* Mg4NiGe8 (Pmm2): ML-r2SCAN meta-GGA predicted VBM–CBM gap 0.00 eV
* Sc₁₀Zn₄Ga₁₁Ni₃Pd₈ (No. 1): ML-r2SCAN meta-GGA predicted VBM–CBM gap 0.00 eV
* La5Cu3Ge4Cl2F7 (Cm): ML-r2SCAN meta-GGA predicted VBM–CBM gap 0.00 eV
* AgCdAlTe3 (C2221): ML-r²SCAN+rVV10 predicted VBM–CBM gap 1.39 eV
* Ba₈PdP₂ (No. 12): ML-r2SCAN meta-GGA predicted VBM–CBM gap 0.00 eV
* BaCo₂(PO₄)₂ (No. 148): ML-r²SCAN+U predicted VBM–CBM gap 3.17 eV
* Ti₄Al₃FeSb₃AsO₂₄ (No. 25): ML-r2SCAN meta-GGA predicted VBM–CBM gap 1.66 eV
* Ba₅Ge₂Te₂ (No. 64): ML-r²SCANh predicted VBM–CBM gap 1.35 eV